Rough figures, taken from calculations and perturbed at random

Compound	Space group	System	Functional	Remark	Result
zircon-type ZrSiO4	-	complex of a N_O substitution and substitutional nitrogen on the oxygen sublattice	approximate HSE06	-	binding energy of the complex formed via N_O(0) + N_O(0) → N_O–N_O(0) 1.24 eV
hafnon, HfSiO4	-	B substituting for Si paired with one Ti atom in place of a host Hf atom at nearest-neighbour distance	approximate HSE06	the host may rearrange around B_Si–Ti_Hf(+2)	binding energy of the complex formed via B_Si(+1) + Ti_Hf(+1) → B_Si–Ti_Hf(+2) 0.34 eV
B1 MgO	-	fluorine atom occupying an oxygen site next to fluorine on the oxygen site	approximate HSE06	-	complex binding energy with E_F at mid-gap -0.35 eV
Si2N2O	Cmc21	nearest-neighbour configuration of C occupying one N site and N at a site normally held by O	approximate HSE06	-	pair binding energy at total charge -2 -0.52 eV
diamond	-	nitrogen at a carbon site next to sulfur at a carbon site	approximate HSE06	N_C–S_C(-1) has rearranged away from the named sites	energy lowering upon pairing, N_C(-1) + S_C(0) → N_C–S_C(-1) 2.81 eV
wurtzite AlN	-	single Zr atom replacing Al paired with Si at a site normally held by Al at nearest-neighbour distance	approximate HSE06	the host may rearrange around Si_Al–Zr_Al(-1)	binding energy of the -1 complex 1.64 eV
corundum (Al2O3)	-	O_i defect and one H atom in an interstitial position side by side	approximate HSE06	-	equilibrium binding energy at mid-gap 1.12 eV
hexagonal La2O3	P-3m1	Hf_La-Si_La pair	approximate HSE06	the host may rearrange around Hf_La–Si_La(0); a level of Hf_La(0) may be missing	binding energy of the neutral pair 0.84 eV
wurtzite GaN	P63mc	Ge_Ga-Si_Ga complex	approximate HSE06	-	binding energy (attraction positive) for Ge_Ga(+1) + Si_Ga(+1) → Ge_Ga–Si_Ga(+2) -0.88 eV
monoclinic HfO2	-	substitutional Ba on the Hf site in the first coordination shell of the Ti_Hf substitutional defect	approximate HSE06	the host may rearrange around Ba_Hf–Ti_Hf(0); the host may rearrange around Ba_Hf(0)	binding energy (positive if they attract) (Ba_Hf(0) + Ti_Hf(0) → Ba_Hf–Ti_Hf(0)) 1.24 eV
cubic GaAs	-	C occupying one As site directly beside a single C atom replacing As	approximate HSE06	-	energy gain upon C_As(-1) + C_As(-1) → C_As–C_As(-2) -0.53 eV
crystalline InGaZnO4, with Ga and Zn ordered in rows	-	substitutional Li on the Zn site paired with the Al_Ga substitutional defect at nearest-neighbour distance	approximate HSE06	-	binding energy with pair and constituents neutral -0.23 eV
4H-SiC	P63mc	substitutional Ga on the Si site directly beside substitutional Si on the C site	approximate HSE06	Ga_Si–Si_C(+5) can rearrange into a lower defect; Ga_Si–Si_C(+5) may not be converged; Ga_Si–Si_C can rearrange into a lower defect	binding energy when E_F lies at the valence band's top 1.24 eV
wurtzite ZnO	-	first-neighbour pair formed by Al substituting for Zn and an interstitial H atom	approximate HSE06	-	binding energy (positive if they attract) (between neutral defects) -0.71 eV
bixbyite Y2O3	-	vacancy left by a missing O atom adjacent to one N atom in place of a host O atom	approximate HSE06	-	binding energy for N_O(+2) + v_O(+2) → N_O–v_O(+4) -0.58 eV
rutile GeO2	-	vacancy of O next to interstitial H	approximate HSE06	the atom fills the vacancy	binding energy (positive if they attract) (between neutral defects) 1.93 eV